Values estimated by a neural network for materials that may not exist (not first-principles results):

According to ML-r²SCAN, SrCoRhP2 (I-4m2) has a D(EF) of 0.451 per eV per atom.
At the ML-r²SCAN level, Si7Mn (R-3m) shows a D(EF) of 0.186 per eV per atom.
At the ML-r²SCAN level, YIrNiSi2 (P4/nmm) shows a D(EF) of 0.287 per eV per atom.
At the ML-r2SCAN+rVV10 level, Cr2TeSe2O (R-3m) shows a D(EF) of 0.380 per eV per atom.
At the ML-r²SCAN level, Nb5W3 (Cmmm) shows a D(EF) of 0.87 per eV per atom.
According to ML-r²SCAN, Co4Mg2Zr (Cmmm) has a D(EF) of 0.554 per eV per atom.
At the ML-r²SCAN level, MnMg5 (Cmmm) shows a D(EF) of 0.421 per eV per atom.
According to ML-r²SCAN, WPt4Zn3 (Pmma) has a D(EF) of 0.327 per eV per atom.